Estimates from a network trained on simulations (not simulated directly):

ML-r2SCANh run on Ag8Al15Cu8MnSe32 in P-1, No. 2 finished: predicted electronic band gap = 0.4 eV
ML-r²SCAN run on Cs6SrCl8 in R-3 finished: modulus of rigidity = 6 GPa